Machine-learning estimates, not calculations

| Formula | System | Method | Binding energy in the neutral charge state [eV] |
|---|---|---|---|
| monoclinic HfO2 | complex of Cu on the Hf site and a W atom occupying a Hf site | estimated HSE06 | 4.7 |